Estimates for ideal, clean interfaces

According to ML-r2SCAN+rVV10, Pnnm CrB4(101) on I41md TaP(001) has an interface separation energy of 5.26 J/m2.
According to ML-r2SCAN+rVV10, a film of ErSb (100) on LuPd (100) has an interface separation energy of 2.04 J/m2.
At the ML-r2SCAN+rVV10 level, a film of NbP (001) on WN (10-10) shows an interface separation energy of 3.97 J/m2.
According to ML-r2SCAN+rVV10, a film of Tc (10-11) on KSnAs (10-10) (remark: this method failed a lab check: work of separation) has an interface separation energy of 2.18 J/m2.
At the ML-r2SCAN+rVV10 level, the Cu (001)–Sc2O3 (110) interface (remark: this method failed a lab check: a work of adhesion's change between two substrates) shows a work of interfacial separation per unit area of 1.25 J/m2.
According to ML-r2SCAN+rVV10, a film of YGe3 (001) on hexagonal YSi2 (10-10) has an interface separation energy of 1.61 J/m2.
According to ML-r2SCAN+rVV10, a film of SiTe2 (0001) on InGaSb2 (100) [zincblende (110)] (remark: this method failed a lab check: work of separation) has an interface separation energy of 0.24 J/m2.
According to ML-r2SCAN+rVV10, a film of cubic CdS (100) on Cs2HgO2 (101) has an interface separation energy of 0.65 J/m2.
At the ML-r2SCAN+rVV10 level, a film of ZrNi3 (0001) on Ba2PdF6 (100) (remark: this method failed a lab check: work of separation) shows an interface separation energy of 1.6 J/m2.
At the ML-r2SCAN+rVV10 level, the Ag (111)–WO2 (100) interface (remark: this method has passed no lab check, and failed one on pairs that react) shows a work of interfacial separation per unit area of 1.12 J/m2.
At the ML-r2SCAN+rVV10 level, a film of YB2 (10-11) on TiGa3 (112) shows an interface separation energy of 2.41 J/m2.
According to ML-r2SCAN+rVV10, a film of AuZn (110) on FeAl6 (100) has an interface separation energy of 2.25 J/m2.
At the ML-r2SCAN+rVV10 level, a film of FeNi3 (111) on Ti8C5 (01-12) shows an interface separation energy of 3.88 J/m2.
At the ML-r2SCAN+rVV10 level, a film of VB2 (10-12) on InF3 (01-12) (remark: this method failed a lab check: work of separation) shows an interface separation energy of 1.97 J/m2.
At the ML-r2SCAN+rVV10 level, a film of YGa2 (0001) on NbGa3 (112) shows an interface separation energy of 2.63 J/m2.
According to ML-r2SCAN+rVV10, a film of Nb4AlC3 (0001) on CuGaS2 (101) (remark: this method failed a lab check: work of separation) has an interface separation energy of 2.56 J/m2.
At the ML-r2SCAN+rVV10 level, a film of YCu5 (11-21) on CdTe (110) (remark: this method failed a lab check: work of separation) shows an interface separation energy of 1.39 J/m2.
At the ML-r2SCAN+rVV10 level, the Ti (0001)–NbB (111) interface (remark: this method has passed no lab check, and failed one on pairs that react) shows a work of interfacial separation per unit area of 4.93 J/m2.
According to ML-r2SCAN+rVV10, a film of LiPd (10-11) on BiGaO3 (001) (remark: this method failed a lab check: work of separation) has an interface separation energy of 1.45 J/m2.
According to ML-r2SCAN+rVV10, a film of ErSb (100) on TiPtGe (110) (remark: this method failed a lab check: work of separation) has an interface separation energy of 2 J/m2.
At the ML-r2SCAN+rVV10 level, a film of Ni3B (010) on monoclinic HfO2 (10-1) (remark: this method failed a lab check: work of separation) shows an interface separation energy of 1.71 J/m2.
According to ML-r2SCAN+rVV10, a film of LaH2 (111) on Na2S (111) (remark: this method failed a lab check: work of separation) has an interface separation energy of 0.34 J/m2.
According to ML-r2SCAN+rVV10, Im-3m Cr(110) on Ama2 Sr2GeSe4(100) (remark: this method failed a lab check: work of separation) has an interface separation energy of 1.44 J/m2.
At the ML-r2SCAN+rVV10 level, the Ti (0001)–YSi (111) interface (remark: this method has passed no lab check, and failed one on pairs that react) shows a work of interfacial separation per unit area of 2.86 J/m2.